# ML estimates for known or invented materials

amorphous Hf81W13Si6 oxide / ML-r2SCAN meta-GGA (remark: a learned potential made the glass) / static dielectric constant 16.2
a-Sn8Si8Sb10Se74 / ML-r2SCAN meta-GGA (remark: a learned potential made the glass) / static dielectric constant 12.7
amorphous Ta81Lu15Sr4 oxide / ML-r2SCAN meta-GGA (remark: a learned potential made the glass) / static dielectric constant 17.4
amorphous Sn72Ga25Zn3 oxide / ML-r2SCAN meta-GGA (remark: a learned potential made the glass) / static dielectric constant 14.0
a-Zr5Te48S47 / ML-r2SCAN meta-GGA (remark: a learned potential made the glass) / static dielectric constant 23.3
amorphous 77.3SiO2·17.8B2O3·4.9P2O5 / ML-r2SCAN meta-GGA (remark: a learned potential made the glass) / static dielectric constant 3.72
amorphous 73.4TiO2·26.6Al2O3 / ML-r2SCAN meta-GGA (remark: a learned potential made the glass) / static dielectric constant 19.4
amorphous Al85Si11Ba4 oxide / ML-r2SCAN meta-GGA (remark: a learned potential made the glass) / static dielectric constant 8.2
amorphous 81HfO2·19Nb2O5 / ML-r2SCAN meta-GGA (remark: a learned potential made the glass) / static dielectric constant 20.3
amorphous P75Si25 oxide / ML-r2SCAN meta-GGA (remark: a learned potential made the glass) / static dielectric constant 4.74
amorphous 36.1In2O3·63.9HfO2 / ML-r2SCAN meta-GGA (remark: a learned potential made the glass) / static dielectric constant 17.8
a-Si14Se27S59 / ML-r2SCAN meta-GGA (remark: a learned potential made the glass) / static dielectric constant 5.29
a-Ga48Se52 / ML-r2SCAN meta-GGA (remark: a learned potential made the glass) / static dielectric constant 12.5
a-Ge14Se14S72 / ML-r2SCAN meta-GGA (remark: a learned potential made the glass) / static dielectric constant 5.36
a-Si0.66Mg0.34O0.617N0.695 / ML-r2SCAN meta-GGA (remark: a learned potential made the glass) / static dielectric constant 8.6
amorphous Mo93Zr7 oxynitride with 46% N / ML-r2SCAN meta-GGA (remark: a learned potential made the glass) / static dielectric constant 22.5
amorphous 53.6SnO2·30.6ZnO·9.3In2O3·6.6HfO2 / ML-r2SCAN meta-GGA (remark: a learned potential made the glass) / static dielectric constant 15.3
a-Si0.61B0.39O0.722N0.722 / ML-r2SCAN meta-GGA (remark: a learned potential made the glass) / static dielectric constant 5.28
a-Si0.76Al0.18B0.06O0.788N0.728 / ML-r2SCAN meta-GGA (remark: a learned potential made the glass) / static dielectric constant 6.64
amorphous 37.7K2O·46.2SiO2·12.3B2O3·3.8Na2O / ML-r2SCAN meta-GGA (remark: a learned potential made the glass) / static dielectric constant 6.40
a-Si20Sb40S40 / ML-r2SCAN meta-GGA (remark: a learned potential made the glass) / static dielectric constant 15.0
amorphous In55Ga35Ge10 oxide / ML-r2SCAN meta-GGA (remark: a learned potential made the glass) / static dielectric constant 13.9
amorphous 86.8SiO2·9.9Al2O3·3.3MgO / ML-r2SCAN meta-GGA (remark: a learned potential made the glass) / static dielectric constant 4.38
a-Al36Nb22In17Se25 / ML-r2SCAN meta-GGA (remark: a learned potential made the glass) / static dielectric constant 17.9